At the ML-hybrid DFT (HSE06) level, the (010) Ra3As2O surface (Pbam) (from the bulk band edges) shows an ionization potential (IP) of 1.8 eV.
According to ML-r2SCAN+U, the (11-20) ScCr(BO3)2 surface (R-3) (from the bulk band edges) has an ionization potential (IP) of 7.0 eV.
At the ML-r2SCAN+U level, the (001) HgV3O8 surface (Pbcn) (from the bulk band edges) shows an ionization potential (IP) of 7.1 eV.
According to ML-DFT (r2SCAN), the (100) Li2InRhS4 surface (I-42m) (from the bulk band edges) has an ionization potential (IP) of 5.8 eV.
According to ML-hybrid DFT (HSE06), the (01-18) RbPa3O8 surface (R-3m) (from the bulk band edges) has an ionization potential (IP) of 6.5 eV.
At the ML-hybrid DFT (HSE06) level, the (001) AgIn2SbS2 surface (Pmma) (from the bulk band edges) shows an ionization potential (IP) of 5.4 eV.
According to ML-hybrid DFT (HSE06), the (011) SrCo2O3 surface (Immm) (from the bulk band edges) has an ionization potential (IP) of 3.3 eV.
According to ML-DFT (r2SCAN), the (101) Si3C2 surface (Pnna) (from the bulk band edges) has an ionization potential (IP) of 5.1 eV.
At the ML-DFT (r2SCAN) level, a (10-14)-oriented surface of magnesium orthosilicate (Mg2SiO4) (R32) (from the bulk band edges) shows an ionization potential (IP) of 6.7 eV.
According to ML-DFT (r2SCAN), the (010) surface of NaBiO2 (C2/c) (from the bulk band edges) has an ionization potential (IP) of 4.2 eV.
At the ML-hybrid DFT (HSE06) level, the (100) KRb2GeF7 surface (P4/mbm) (from the bulk band edges) shows an ionization potential (IP) of 7.4 eV.
At the ML-hybrid DFT (HSE06) level, the (001) C4H4BrKN2O3 surface (P2_1/c) (from the bulk band edges) shows an ionization potential (IP) of 6.8 eV.
At the ML-r2SCAN+rVV10 level, the (110) BaGe3Te4 surface (Pmn2_1) (from the bulk band edges) shows an ionization potential (IP) of 4.5 eV.
At the ML-DFT (r2SCAN) level, the (110) surface of HfSn3O8 (Pmmm) (from the bulk band edges) shows an ionization potential (IP) of 8.2 eV.
According to ML-DFT (r2SCAN), the (111) Sr12La3VW3N18 surface (P2_1) (from the bulk band edges) has an ionization potential (IP) of 2.1 eV.
According to ML-DFT (r2SCAN), the (001) surface of GaB4As5 (P21/m) (from the bulk band edges) has an ionization potential (IP) of 4.7 eV.